Approximate values from a learned model for materials that may not exist.

When NiRuSe₄ (space group P2₁/c) is calculated with ML-r2SCAN meta-GGA (remark: without LO-TO splitting), the highest-frequency Γ mode without LO–TO splitting is 264 1/cm.
We ran ML-r2SCAN+rVV10 on Mn₃S₂ (space group P4̄2m) (remark: without LO-TO splitting) and found that its highest-frequency Γ mode without LO–TO splitting is 317 1/cm.
When Mo₄O₉F₃ (space group R3) is calculated with ML-r2SCAN meta-GGA (remark: without LO-TO splitting), the highest-frequency Γ mode without LO–TO splitting is 909 1/cm.
When Mn4TiO4(TeO3)Cl2 (space group P21/m) is calculated with ML-r2SCAN+U+rVV10 (remark: without LO-TO splitting), the highest-frequency Γ mode without LO–TO splitting is 788 1/cm.
We ran ML-HSEsol on Ca3CdS4 (space group P-43m) (remark: without LO-TO splitting) and found that its highest-frequency Γ mode without LO–TO splitting is 298 1/cm.
When CsPd2F5 (space group Imma) is calculated with ML-r2SCAN meta-GGA (remark: without LO-TO splitting), the highest-frequency Γ mode without LO–TO splitting is 524 1/cm.
When Cu₂Y₂O₅ (space group Pna2₁) is calculated with ML-r2SCAN meta-GGA (remark: without LO-TO splitting), the highest-frequency Γ mode without LO–TO splitting is 639 1/cm.
We ran ML-r2SCAN+rVV10 on MgInI₄ (space group I4̄) (remark: without LO-TO splitting) and found that its highest-frequency Γ mode without LO–TO splitting is 252 1/cm.
When Cu8GeS6 (space group Pna21) is calculated with ML-r2SCAN meta-GGA (remark: without LO-TO splitting), the highest-frequency Γ mode without LO–TO splitting is 397 1/cm.
When Li₄Ca₂YSc₃Ge₄Se₁₄ (space group R3̄m) is calculated with ML-r2SCAN+rVV10 (remark: without LO-TO splitting), the highest-frequency Γ mode without LO–TO splitting is 350 1/cm.
When CaZnSi₂O₆ (space group C2/c) is calculated with ML-r2SCAN meta-GGA (remark: without LO-TO splitting), the highest-frequency Γ mode without LO–TO splitting is 1034 1/cm.
When La₃Mo₂O₉ (space group P1̄) is calculated with ML-HSE06 hybrid DFT (remark: without LO-TO splitting), the highest-frequency Γ mode without LO–TO splitting is 781 1/cm.